Properties predicted by machine learning for possibly hypothetical materials (not first-principles results):

With ML-r2SCAN shifted to the HSE06 gap, we obtain for Ca2NpO2N2 (space group I4/mmm) a direct-transition absorption onset at α = 10 × 10⁴ cm⁻¹ of 2.38 eV. With ML-DFT (r2SCAN), we obtain for cubic Sc2NH2 (space group No. 213) a R at λ = 450 nm of 25.9 %.